A fitted model's guesses for materials that may not exist.

When Ni8Zr (space group I4/mmm) is calculated with ML-r2SCAN, quasi-harmonic to first order, the r2SCAN-calculated average linear thermal expansivity at T = 300 K is 11.2 ppm/K.
When Y3Al4V16InN8 (space group P-6m2) is calculated with ML-r2SCAN, quasi-harmonic to first order, the r2SCAN-calculated average linear thermal expansivity at T = 300 K is 7.7 ppm/K.
When NbTl2Cu2O4F4 (space group Fdd2) is calculated with ML-r2SCAN, quasi-harmonic to first order, the r2SCAN-calculated average linear thermal expansivity at T = 300 K is 15.9 ppm/K.
When PrRu2SiC (space group Cmcm) is calculated with ML-r²SCAN, the average linear thermal expansion coefficient at 300 K is 6.8 ppm/K.
When AgCu2PTe4 (space group R3m) is calculated with ML-r2SCAN+rVV10, the average linear thermal expansion coefficient at 300 K is 11.5 ppm/K.
When Li3PSe4 (space group Pmn21) is calculated with ML-r²SCAN, the average linear thermal expansion coefficient at 300 K is 19.6 ppm/K.
When CaZnSn2O6 (space group R3) is calculated with ML-r2SCAN, quasi-harmonic to first order, the r2SCAN-calculated average linear thermal expansivity at T = 300 K is 8.2 ppm/K.
We ran ML-r2SCAN, quasi-harmonic to first order on SbB3O6 (space group Pa-3) and found that its r2SCAN-calculated average linear thermal expansivity at T = 300 K is 19.7 ppm/K.
We ran ML-r²SCAN on Li4Pa3NbO12 (space group R3) and found that its average linear thermal expansion coefficient at 300 K is 11.5 ppm/K.
When ordered Ba2Zn0.5Cd0.5S3 (space group C2/c) is calculated with ML-r²SCAN, the average linear thermal expansion coefficient at 300 K is 16.6 ppm/K.
When C19H13N (space group C2/c) is calculated with ML-r²SCAN, the average linear thermal expansion coefficient at 300 K is 22.6 ppm/K.
We ran ML-r2SCAN+U on Ba2CuMoO6 (space group Fm-3m) and found that its average linear thermal expansion coefficient at 300 K is 12.7 ppm/K.